Estimated by a model fitted to DFT

{"compound": "hexagonal SrPd5(0001) grown on chalcopyrite AgGaTe2(110)", "method": "surrogate r2SCAN+rVV10", "remark": "this method failed a lab check: work of separation", "work of separation (WoS) [J m-2]": 1.98}
{"compound": "MAX-phase Ti2AlN(0001) grown on rhombohedral HgIn(01-12)", "method": "surrogate r2SCAN+rVV10", "work of separation (WoS) [J m-2]": 3.18}
{"compound": "MAX-phase Ti2GaN(10-10) grown on orthorhombic BaPd(010)", "method": "surrogate r2SCAN+rVV10", "work of separation (WoS) [J m-2]": 1.13}
{"compound": "cubic Nb3Ge(110) grown on cubic C(100)", "method": "surrogate r2SCAN+rVV10", "remark": "this method failed a lab check: work of separation", "work of separation (WoS) [J m-2]": 4.53}
{"compound": "monoclinic MoO2(010) grown on rhombohedral CaPdF6(11-20)", "method": "surrogate r2SCAN+rVV10", "remark": "this method failed a lab check: work of separation", "work of separation (WoS) [J m-2]": 1.21}
{"compound": "hcp Er(0001) grown on rhombohedral Al2O3(01-12)", "method": "surrogate r2SCAN+rVV10", "remark": "this method failed a lab check: work of separation", "work of separation (WoS) [J m-2]": 2.13}
{"compound": "P42/mnm CrO2(110) on P6222 CrSi2(10-10)", "method": "surrogate r2SCAN+rVV10", "remark": "this method failed a lab check: work of separation", "work of separation (WoS) [J m-2]": 3.03}
{"compound": "orthorhombic ZrPtGe(101) grown on cubic HfW2(110)", "method": "surrogate r2SCAN+rVV10", "work of separation (WoS) [J m-2]": 4.27}
{"compound": "rhombohedral SbI3(10-11) grown on tetragonal SnO(001)", "method": "surrogate r2SCAN+rVV10", "work of separation (WoS) [J m-2]": 0.28}
{"compound": "orthorhombic Cu3Sn(100) grown on monoclinic SrBi2O4(100)", "method": "surrogate r2SCAN+rVV10", "remark": "this method failed a lab check: work of separation", "work of separation (WoS) [J m-2]": 0.41}
{"compound": "Im-3m K(110) on I4/mcm CuAl2(211)", "method": "surrogate r2SCAN+rVV10", "work of separation (WoS) [J m-2]": 0.97}
{"compound": "fcc Cu(111) grown on tetragonal TaTe4(110)", "method": "surrogate r2SCAN+rVV10", "work of separation (WoS) [J m-2]": 1.1}